Machine-learning estimates for possibly hypothetical materials (not simulated directly)

When non-crystalline Ta₉As₂₃Se₆₈ is calculated with ML-r²SCAN with HSE06's shift (remark: a learned potential made the glass; this method failed a lab check), the predicted Tauc bandgap E_g is 1.48 eV.

When a Pt₂Si/AlN(0001) Schottky contact is calculated with ML-r²SCAN with HSE06 band edges (remark: this method failed a lab check), the E_c − E_F at the interface is 2.96 eV.

When SrZr4(PO4)6 (R-3) is calculated with ML-G0W0 with spin-orbit coupling, the predicted bandgap energy is 7.94 eV.

We ran ML-r²SCAN+U on Lu₂Cu₃FeO₆ (#12) and found that its shear modulus is 41.9 GPa.

When S vacancy in KNaSb2Se2S2 (P1) is calculated with ML-r²SCAN with HSE06 band edges (remark: further charges may be stable), the acceptor ionization energy (-/0) is 1.51 eV.

We ran ML-PBEsol on CaSc2Mg (P3m1) and found that its electron-phonon resistivity at 300 K is 71 μΩ cm.

We ran ML-r2SCAN on a-Fe₄₇Cu₃₁Co₂₂ (remark: a learned potential made the glass; the modulus is about 15% above a fully relaxed glass's) and found that its E is 132 GPa.

When Dy5Ru2Te2 (Cmcm) is calculated with ML-r2SCAN (remark: 4f levels left out), the predicted bandgap energy is 0.00 eV.